Machine-learned estimates follow: all values approximate what the named method would give, and none is a calculation or measurement. Some random noise has been added.

Here the defect-defect binding energy for α-Al2O3 with the Cl_O substitutional defect sitting right next to a vacancy on the Al sublattice (remark: all defects neutral) is given by ML-HSE06 as 8.6 eV.
Question: For the nearest-neighbour configuration of the Cl interstitial and Pd substituting for Ge in rutile GeO2, what is the pairing energy (isolated neutral defects minus neutral pair, positive if bound) in ML-HSE06? Answer: about 1.4 eV.
Checked the ML-HSE06 pairing energy (isolated neutral defects minus neutral pair, positive if bound) for Zr at an interstitial site as a nearest neighbour of Hf occupying one W site in bulk 2H-WSe2 and got 2.0 eV.
When P on the O sublattice and Li occupying one N site in adjacent positions in the Si2N2O lattice is treated with ML-HSE06, the binding energy (cost of moving the two defects far apart, all species neutral) is 1.4 eV.
At the ML-HSE06 level, the neutral complex binding energy for the nearest-neighbour configuration of an extra Sc atom between lattice sites and a single Si atom replacing C in diamond is 1.6 eV.
With exchange and correlation described by ML-HSE06, the binding energy (separated minus paired, all defects neutral) for the nearest-neighbour configuration of Bi occupying one Ge site and the O monovacancy in rutile GeO2 is 2.4 eV.
With the ML-HSE06 functional, the association energy (energy released on pairing, with all species neutral) for one O atom in place of a host N atom in the first coordination shell of Cl on the N sublattice in AlN (P63mc) works out to 1.1 eV.
System: fluorite CeO2 with the Ca_Ce substitutional defect sitting right next to one Ti atom in an interstitial position (remark: all defects neutral); functional: ML-HSE06; pair binding energy: 3.7 eV.
According to ML-HSE06, the complex binding energy (sum of the two neutral formation energies minus that of the neutral pair) for a pair of adjacent defects in zinc-blende GaSb comprising the Na_Ga substitutional defect and a single O atom replacing Sb equals about 2.55 eV.
The entry for the Au_i defect paired with the As_N substitutional defect at nearest-neighbour distance in Si3N4 records the ML-HSE06 pair dissociation energy (energy needed to split the neutral pair into isolated neutral defects) as 0.8 eV.
Density functional theory with ML-HSE06 puts the defect binding energy (pair and separate parts all uncharged, positive means bound) for an adsorbed Mn atom in the first coordination shell of the O adatom in monolayer WS2 at 3.54 eV.
[ML-HSE06] The neutral binding energy (referenced to the two isolated neutral defects, positive if pairing is favoured) for the nearest-neighbour configuration of one Ta atom adsorbed on the sheet and one O atom adsorbed on the sheet in monolayer WSe2 is 2.8 eV.
When bulk 2H-WS2 containing Sr on the W sublattice and a vacancy left by a missing W atom as nearest neighbours is treated with ML-HSE06, the neutral complex binding energy is about 1.2 eV.
If you need the pair binding energy (energy of the isolated neutral defects minus that of the neutral pair) for one Sb atom in place of a host O atom immediately neighbouring a single Ni interstitial in hafnon, HfSiO4, ML-HSE06 gives 4.4 eV.
The ML-HSE06 functional places the neutral complex binding energy for the nearest-neighbour configuration of the W_Al substitutional defect and the Te-on-N substitution in AlN at 0.9 eV.
Note that the ML-HSE06 defect-pair binding energy for the nearest-neighbour configuration of the Mo-on-Hf substitution and substitutional C on the O site in polar orthorhombic HfO2 (remark: all defects neutral) is 2.4 eV.
The ML-HSE06 prediction for the binding energy (neutral pair relative to its separate neutral parts, positive if bound) of the nearest-neighbour configuration of the Br-on-S substitution and O substituting for S in monolayer MoS2 is about 0.9 eV.
